Calculated results with some random noise added

{"compound": "wurtzite GaN", "space_group": "P63mc", "system": "Fe occupying one Ga site and an extra H atom between lattice sites on neighbouring sites", "method": "approximate HSE06", "binding energy (positive if they attract) (Fe_Ga(-1) + H_i(+1) → Fe_Ga–H_i(0)) [eV]": 1.54}
{"compound": "w-AlN", "system": "S_N-V_N pair", "method": "approximate HSE06", "remark": "S_N–v_N(+4) may not be converged", "fixed-charge binding energy (q = +4) [eV]": -1}
{"compound": "4H-SiC", "system": "V_C-V_C complex", "method": "approximate HSE06", "pair binding energy for a Fermi level at mid-gap [eV]": 1.06}
{"compound": "alpha-Al2O3", "space_group": "R-3c", "system": "nearest-neighbour pair of a single N atom replacing O and the Zn_Al substitutional defect", "method": "approximate HSE06", "binding energy of the -2 complex [eV]": -0.73}
{"compound": "monoclinic HfO2", "system": "complex of a N_O substitution and substitutional N on the O sublattice", "method": "approximate HSE06", "pair binding energy (N_O(+2) + N_O(+2) → N_O–N_O(+4)) [eV]": 3.22}
{"compound": "InGaZnO4", "space_group": "P2/m", "system": "Li on the Zn site next to substitutional Si on the Ga sublattice, an ordered alloy", "method": "approximate HSE06", "neutral complex dissociation energy [eV]": 2.82}
{"compound": "CdTe", "space_group": "F-43m", "system": "diffusing Mn interstitials in charge state +2, zinc-blende, unpaired electrons: 5", "method": "approximate r2SCAN", "remark": "The lowest form's or the saddle's largest moves, in the smaller cell and then in HSE06, add up to over 0.8 Å, so HSE06's value is less sure", "migration barrier (in all three dimensions) [eV]": 0.91}
{"compound": "zinc-blende InP", "system": "P substituting for In with the O-on-P substitution as its nearest neighbour", "method": "approximate HSE06", "transition level above valence band (+3/+1) [eV]": 0.64}
{"compound": "Si", "system": "interstitially diffusing B [-1], diamond-cubic", "method": "approximate r2SCAN", "migration barrier (in all three dimensions) [eV]": 0.96}
{"compound": "HfSiO4", "space_group": "I41/amd", "system": "1NN complex of a single O vacancy with N on the O sublattice", "method": "approximate HSE06", "remark": "the host may rearrange around N_O–v_O(+6); N_O–v_O(+6) may not be converged", "transition level above valence band (+6/+3) [eV]": 0.8}
{"compound": "LaAlO3", "system": "diffusing Mg interstitials in charge state +2, rhombohedral", "method": "approximate HSE06", "remark": "2 of the search's elastic bands or relaxations gave no result, which could hide a lower path", "migration enthalpy (in all three dimensions) [eV]": 0.35}
{"compound": "ZrSiO4", "space_group": "I41/amd", "system": "Pt migration by the interstitial mechanism, zircon-type, charge +2", "method": "approximate r2SCAN", "energy barrier for diffusion (excluding formation) (along [0 0 1]) [eV]": 0.81}
{"compound": "hexagonal La2O3", "system": "one Hf atom in place of a host La atom immediately neighbouring one Hf atom in place of a host La atom", "method": "approximate HSE06", "complex binding energy, Hf_La(-1) + Hf_La(+1) → Hf_La–Hf_La(0) [eV]": 0.85}
{"compound": "monoclinic ZrO2", "system": "nearest-neighbor pair of a Ga_Zr substitution and carbon replacing an oxygen atom", "method": "approximate HSE06", "remark": "the host may rearrange around C_O(+4)", "reaction energy gain for C_O(+4) + Ga_Zr(-1) → C_O–Ga_Zr(+3) [eV]": 3.24}
{"compound": "2H-MoS2", "space_group": "P63/mmc", "system": "V_S-H_i complex", "method": "approximate HSE06", "binding energy (Fermi level at mid-gap) [eV]": 1.92}
{"compound": "Sc2O3", "space_group": "Ia-3", "system": "N in interstitial configuration carrying total charge +3, bixbyite", "method": "approximate r2SCAN", "hopping barrier for long-range diffusion (in all three dimensions) [eV]": 0.29}